These calculated values have been blurred a little, so none is exact.

In the approximate r2SCAN+rVV10 with HSE06 band edges description of 1L Bi₂Se₃ in contact with graphite (remark: this method failed a lab check: a barrier's change between two contacts, against spectra), the electron barrier is about -0.36 eV.
The value we adopt for the approximate HSE06 binding energy (positive if they attract) (Nb_Zr(+1) + F_i(0) → Nb_Zr–F_i(+1)) of niobium replacing zirconium next to a fluorine interstitial defect in monoclinic ZrO₂ (#14) (remark: Nb_Zr–F_i can rearrange into a lower defect; the host may rearrange around F_i(0); F_i can rearrange into a lower defect) is about 0.20 eV.
For a system consisting of interstitial copper (Cuᵢ) diffusion in Si (q=0, unpaired electrons: 1) (remark: At the lowest form or the saddle a carrier is only weakly bound, and spreads over much of the supercell), the approximate HSE06 migration barrier (in all three dimensions) is 0.11 eV.
Q: What is the approximate r²SCAN metastable transition level above valence band (+1/0) for a germanium vacancy next to a fluorine interstitial defect in zinc-blende SiGe (alloy in an ordered configuration) (remark: v_Ge–F_i(+1) can rearrange into a lower defect; v_Ge–F_i(0) can rearrange into a lower defect; v_Ge–F_i can rearrange into a lower defect)? A: about -0.16 eV.
The approximate r2SCAN+rVV10 with HSE06 band edges hole barrier from the lower sheet into the upper for BiOCl on TiNBr (remark: this method failed a lab check: barrier for holes) is 1.0 eV.
In this work, the binding energy (positive if they attract) (Fermi level at the conduction band's bottom) for carbon replacing oxygen next to a fluorine interstitial defect in m-HfO₂ (remark: C_O–F_i can rearrange into a lower defect; F_i can rearrange into a lower defect) at the approximate HSE06 level is about -0.41 eV.
Turning to a (101̄1) grain boundary in Ru with C at interstitial site 3, in a 2-fold supercell, the approximate r2SCAN (VASP, on a learned potential's structure, cutoff ev: 450, mesh ang: 32, semicore: True) segregation energy per defect amounts to -0.41 eV.
Within the approximate HSE06 approximation, the binding energy (positive if they attract) (between neutral defects) for aluminum replacing gallium next to aluminum replacing gallium in monoclinic ZnGaInO₄ (#10, alloy in an ordered configuration) takes the value about -0.50 eV.
Within the approximate HSE06 approximation, the migration barrier (along [0 0 1]) for interstitial tungsten (Wᵢ) diffusion in rutile GeO₂ (q=+6) (remark: r2SCAN's barrier changed by -0.87 eV from the smaller supercell to the larger, so it may not be converged in the cell's size; In r2SCAN a form with the displaced host atom further from the guest, or the host further rearranged, lies up to 0.9 eV below the lowest compact form) takes the value 1.4 eV.
For an orthorhombic HfGe₂(001) contact on SiO₂(100) [I4̄2d] (remark: this method failed a lab check: a barrier's change between two metals on one substrate), the electron barrier expected from approximate r2SCAN+rVV10 with HSE06 band edges is about 2.92 eV.
